Surrogate-model predictions

orthorhombic Si2N2O, Ge atom occupying a Si site next to substitutional N on the O sublattice / ML-HSE06 (remark: shallow levels aren't counted) / 0/-1 level relative to the VBM 2.04 eV
4H-SiC, one Be atom in place of a host Si atom directly beside one K atom in an interstitial position / ML-predicted HSE06 (remark: shallow levels aren't counted) / 0/-1 charge-state transition energy above the VBM 0.61 eV
alpha-quartz SiO2 in P3221, B in place of one Si atom paired with I in place of one O atom / ML-predicted HSE06 / neutral-state association energy 6.67 eV
bixbyite Sc2O3, B substituting for Sc next to substitutional S on the O site / estimated HSE06 / binding energy (Fermi level at the conduction band's bottom) 1.58 eV
cubic BN, Be_B + V_B complex, q = -4 / ML-predicted r2SCAN / migration barrier 2.96 eV
monoclinic HfO2, nearest-neighbour configuration of one Ca atom in place of a host Hf atom and one Ca atom in place of a host Hf atom / ML-estimated HSE06 / binding energy for E_F pinned at the host's own trapped hole's level 0.81 eV
θ-Al2O3 in C2/m, P on O's site next to a vacancy of Al / estimated HSE06 (remark: shallow levels aren't counted) / -1/-2 charge-state transition energy above the VBM 3.24 eV
ZnTe, Ti interstitial carrying total charge +3, zinc-blende / ML-estimated r2SCAN / diffusion barrier 1.43 eV
wurtzite GaN, substitutional Al on the Ga sublattice next to substitutional Cu on the Ga sublattice / estimated HSE06 / complex binding energy with E_F at mid-gap 0.03 eV
rutile SnO2, Si_Sn-Sr_Sn pair / estimated HSE06 (remark: shallow levels aren't counted) / ε(0/-1) − E_V 1.11 eV
tetragonal ZrO2, interstitial K atoms in charge state +1 / ML-estimated r2SCAN / migration barrier 1.49 eV
zircon-type HfSiO4, Y at a site normally held by Hf and Sn occupying one Hf site side by side / ML-predicted HSE06 (remark: shallow levels aren't counted) / +1/0 charge-state transition energy above the VBM 0 eV
zinc-blende GaAs, nearest-neighbour pair of one Ta atom in place of a host Ga atom and Ga substituting for As / ML-predicted HSE06 (remark: shallow levels aren't counted) / CBM-referenced depth of ε(+1/0) 1.17 eV
AlN in P63mc, mobile interstitial Hf, q = +2, wurtzite / ML-r2SCAN / migration barrier 2.06 eV
diamond (C), In on C's site next to Ni on C's site / ML-HSE06 / binding energy for E_F pinned at the valence band's top 4.18 eV
InGaZnO4 in P2/m, Ti at a Ga site next to a Zr_In substitution, an ordered alloy / surrogate HSE06 / binding energy in the neutral charge state -0.14 eV
rock-salt MgO, nearest-neighbour configuration of the Mn_i defect and Sr occupying one Mg site / surrogate HSE06 (remark: shallow levels aren't counted) / thermodynamic charge transition level (0/-1) from the valence band 6.07 eV
GaSb in F-43m, Pt in interstitial configuration carrying total charge 0, zinc-blende / ML-estimated r2SCAN / migration enthalpy 0.54 eV
silicon, complex of F at a Si site and a H atom at an interstitial site / ML-HSE06 (remark: shallow levels aren't counted) / transition level below conduction band (+2/+1) 0.65 eV
zinc-blende ZnSe, O replacing a Se atom beside a Fe atom occupying a Zn site / ML-estimated HSE06 / defect-pair binding energy for Fe_Zn(+1) + O_Se(0) → Fe_Zn–O_Se(+1) 0.17 eV
hexagonal La2O3, Y occupying one La site and an interstitial Be atom side by side / estimated HSE06 / association energy for Y_La(0) + Be_i(+2) → Y_La–Be_i(+2) 0.3 eV
zinc-blende InP, nearest-neighbor pair of the indium vacancy and niobium on the indium site / surrogate HSE06 / energy released by the reaction Nb_In(+1) + v_In(-2) → Nb_In–v_In(-1) 1.62 eV
zinc-blende ZnS, Nb on the Zn sublattice and a single F atom replacing S on neighbouring sites / surrogate HSE06 / defect-pair binding energy for F_S(+1) + Nb_Zn(+1) → F_S–Nb_Zn(+2) -0.22 eV
GeO2 in P42/mnm, interstitial Br atom, q = +3, rutile / ML-r2SCAN / hopping barrier for long-range diffusion 1.54 eV
beta-Ga2O3, Na_i-Na_i complex / estimated HSE06 / binding energy (Fermi level at the conduction band's bottom) -0.21 eV
fluorite CeO2, Ge on Ce's site next to interstitial H / ML-estimated HSE06 (remark: shallow levels aren't counted) / transition level for +1/-1 relative to the VBM 2.89 eV
HfZrO4 in Pc, nearest-neighbor pair of Y at a Zr site and In on the Zr site, an ordered alloy / ML-predicted HSE06 / complex binding energy for total charge 0 0.79 eV
bulk 2H-WSe2, substitutional Cu on the W site paired with the K_i defect at nearest-neighbour distance / estimated HSE06 (remark: shallow levels aren't counted) / CBM-referenced depth of ε(0/-1) 0.96 eV
tetragonal SrTiO3, interstitial Ni atom with charge +4 / estimated r2SCAN / energy barrier for diffusion (excluding formation) 2.22 eV
zincite (ZnO), Ca-on-Zn substitution adjacent to the Si-on-Zn substitution / surrogate HSE06 / energy released by the reaction Ca_Zn(0) + Si_Zn(+2) → Ca_Zn–Si_Zn(+2) 0.14 eV
Cu2O in Pn-3m, C_i with charge +4, cuprite / surrogate HSE06 / hopping barrier for long-range diffusion 1.27 eV
bixbyite In2O3, Hf at an In site next to Li at an In site / ML-estimated HSE06 / fixed-charge binding energy (q = -1) 1.02 eV